compound; symmetry; system; theory; result
Ag2PbBr3I; Cm, #8; -; ML-r2SCAN+rVV10; m_e* 0.6 mₑ
BeBiAs; I212121, #24; (110) surface plane; ML-r2SCAN+rVV10; surface energy σ 0.6 J/m²
Pd5Te2; C2/m, #12; (133) surface plane; ML-r2SCAN+rVV10; work function 4.8 eV
PbAlF7; P21, #4; -; ML-HSE; estimated band-gap energy 4.1 eV